Estimates for ideal, clean interfaces

Calculations on a hexagonal BN(0001)/cubic RbF(100) junction with ML-estimated r²SCAN+rVV10 yield a W<sub>sep</sub> of 0.26 J/m2.
With ML-estimated r²SCAN+rVV10, we obtain for a tetragonal CuAu(001)/orthorhombic SrH<sub>2</sub>(100) junction (remark: this method failed a lab check: work of separation) a W<sub>sep</sub> of 1.68 J/m2.